{"formula": "Mg3Mn3FeW26", "sg": "P-1", "xc": "ML-r2SCAN", "modulus of rigidity (G) [GPa]": 117}
{"formula": "C12H12Br2N8", "sg": "C2/c", "case": "native N interstitial (N_i)", "xc": "ML-DD-RSH-CAM", "remark": "further charges may be stable", "(0/−1) thermodynamic transition level above the valence band edge [eV]": 3.75}
{"formula": "GeSr6As", "sg": "P-1", "xc": "ML-HSE06", "predicted energy band gap [eV]": 0.00}
{"formula": "junction between β-(InxGa1−x)2O3 (x = 0.25) and β-AlxIn1−xGaO3 (x = 0.75) on a (−201) β-Al1.25Ga0.75O3 substrate", "xc": "an ML model of a dielectric-dependent hybrid+SOC", "remark": "this method failed a lab check", "conduction band step from β-In0.5Ga1.5O3 to β-Al0.75In0.25GaO3 [eV]": 0.79}
{"formula": "NiCoOS", "sg": "P-1", "xc": "ML-r2SCAN", "remark": "without LO-TO splitting", "highest Γ-point phonon frequency [cm-1]": 558}
{"formula": "TiNbIn4F16", "sg": "C2/m", "xc": "ML-HSE06", "predicted energy band gap [eV]": 1.69}
{"formula": "Sc6Ag2CO", "sg": "Fm-3m", "case": "neutral Ag vacancy, Ag-rich", "xc": "ML-r2SCAN", "defect formation energy [eV]": 2.16}
{"formula": "CdCa2O3", "sg": "Cc", "xc": "ML-r²SCAN+rVV10", "isotopically pure average lattice thermal conductivity at 300 K (r2SCAN, BTE) [W/m·K]": 9.7}
{"formula": "zinc ferrite (100)/beryllium oxide (10-10) stack", "xc": "ML-r²SCAN+rVV10", "remark": "this method failed a lab check", "interfacial work of separation [J m-2]": 1.62}
{"formula": "In0.125Al0.8125Ga0.0625N/In0.125Ga0.875N on AlN(0001)", "xc": "ML-HSE06+SOC", "remark": "this method failed a lab check", "conduction band step from In0.125Al0.8125Ga0.0625N to In0.125Ga0.875N [eV]": -0.90}
{"formula": "Gd3TbO6", "sg": "R-3", "case": "neutral Gd vacancy (V_Gd), Gd-rich limit", "xc": "ML-r2SCAN", "defect formation energy [eV]": 13.60}
{"formula": "Ba3Sc4O9", "sg": "R-3m", "case": "N substituting for O (N_O)", "xc": "ML-r²SCAN with HSE06 band edges", "remark": "further charges may be stable", "(0/−1) thermodynamic transition level above the valence band edge [eV]": 1.84}